Calculated results with some random noise added

Compound & Space group & System & Functional & Remark & Result \\
\hline
o-hafnium oxide & Pca21 & indium at the hafnium position & approximate HSE06 hybrid DFT & - & transition level ε(0/-) measured from the VBM 0.96 eV \\
m-zirconia & - & complex of nitrogen at the oxygen position and niobium at the zirconium position & approximate HSE06 hybrid DFT & N_O–Nb_Zr(+5) may not be converged & binding energy Eb (energy cost of separating the pair) for N_{O}^{••••} + Nb_{Zr}^{•} → (N_{O}–Nb_{Zr})^{•••••} -0.24 eV \\
alpha-Al2O3 & R-3c & vacancy of Al next to interstitial H & approximate HSE06 hybrid DFT & the host may rearrange around v_Al–H_i(+1) & transition level ε(+/0) measured from the VBM 0.96 eV \\
wurtzite gallium nitride & P63mc & complex of cadmium at the gallium position and iron at the gallium position & approximate HSE06 hybrid DFT & - & binding energy Eb (energy cost of separating the pair) for neutral pair from neutral constituents 0.36 eV \\
4H-silicon carbide & - & complex of chlorine at the carbon position and vanadium at the silicon position & approximate HSE06 hybrid DFT & - & binding energy Eb (energy cost of separating the pair) for Cl_{C}^{×} + vanadium_{Si}′ → (Cl_{C}–vanadium_{Si})′ 1.06 eV \\
c-silicon & - & complex of bismuth on a lattice site and selenium on a lattice site & approximate HSE06 hybrid DFT & - & transition level ε(+/0) measured from the VBM 1.26 eV \\
beta-gallium oxide & C2/m & complex of aluminum at the gallium position and nitrogen at the oxygen position & approximate HSE06 hybrid DFT & - & binding energy Eb (energy cost of separating the pair) for neutral pair from neutral constituents -0.05 eV \\